We used a machine-learned model to estimate what the named method would give for every value below; these are not calculations or measurements. Some random noise has been added.

Note that the surrogate HSE06 incremental interstitial binding energy for the vacancy-dopant cluster ZnV in silicon-I with chromium at an interstitial site attached (remark: all defects neutral) is about 2.7 eV.
According to surrogate HSE06, the complex binding energy for neutral pair from neutral constituents (energy cost of separating the pair) for a pair made of Se on the As site and a N interstitial in aluminum arsenide equals 1.39 eV.
In surrogate HSE06, the association energy for neutral pair from neutral constituents (> 0 is attractive) associated with a palladium-for-boron substitution neighboring a copper-for-boron substitution in c-BN is about 0.7 eV.
For the relaxed separation energy per unit area of Rh(111) in contact with α-silicon nitride-type Si₃N₄(0001) across an interface containing fluorine impurities at 5.8e14 cm⁻² (remark: this method failed its lab check), surrogate r2SCAN+rVV10 yields 0.3 J m⁻².
The capture energy (drop in energy on adding one neutral interstitial to the neutral cluster) that surrogate HSE06 assigns to the defect in silicon (Si) made by adding an extra hydrogen atom between lattice sites to a dopant-vacancy complex of composition TeV is 2.64 eV.
Applied to a Sn monovacancy adjacent to an As-for-O substitution in α-SnO (P4/nmm, tetragonal), surrogate HSE06 gives the complex binding energy (neutral pair from neutral constituents, > 0 is attractive) as 0.81 eV.
The surrogate HSE06 functional places the binding energy Eb for neutral pair from neutral constituents (positive = bound) for a defect pair of Cu at a substitutional site and a Zr interstitial (Cu_Ge–Zr_i) in Ge at 2.31 eV.
If surrogate HSE06 is used for the 1NN complex of phosphorus occupying one S site with calcium occupying one Mo site in ML MoS₂, the resulting binding energy (drop in energy from two distant neutral defects to one neutral pair) is about 0.2 eV.
If you need the binding energy Eb (neutral pair from neutral constituents, positive if bound) for an interstitial cobalt atom complexed with an interstitial nickel atom in zincblende zinc telluride, surrogate HSE06 gives 1.5 eV.
What does surrogate HSE06 give for the association energy (positive if bound) for neutral pair from neutral constituents of the manganese-silver pair (Mnᵢ–Agᵢ) in ordered Hf₀.₅Zr₀.₅O₂ (Pc, no. 7, alloy in an ordered configuration)? 0.28 eV.
